Estimates for ideal, clean interfaces

Compound & Functional & Remark & Ideal work of separation [J/m^2] \\
\hline
Be(0001)/α-cristobalite-structured SiO2(101) interface & surrogate r²SCAN+rVV10 & this method failed a lab check: a work of adhesion's change between two substrates & 0.27 \\
cubic VTc(100)/cubic Ti3AlN(111) interface & surrogate r²SCAN+rVV10 & - & 5.05 \\
orthorhombic PdSi(011)/cubic SrO(100) interface & surrogate r²SCAN+rVV10 & this method failed a lab check: work of separation & 1.49 \\
cubic Pd(110)/orthorhombic GeS(100) interface & surrogate r²SCAN+rVV10 & this method failed a lab check: work of separation & 2.37 \\